Estimates, from a fitted model

# ML-estimated linear thermal expansion coefficient [10⁻⁶/K]; ML-estimated thermal conductivity κ [W m⁻¹ K⁻¹]
K6Fe2HgO7: 21.8, 1.31
Cd0.1Pb0.9Te: 20.6, 1.19
AgCrHfS4: 8.2, 1.02
Nd6Zr3SnO17: 8.7, 1.80
Zr4TaGaS4: 9.5, 7.0
Sc0.9Zr0.1Al3 [Pm-3m]: 15.4, 66
MnW: 9.9, 21.8
Sc0.9Zr0.1: 10.6, 9.1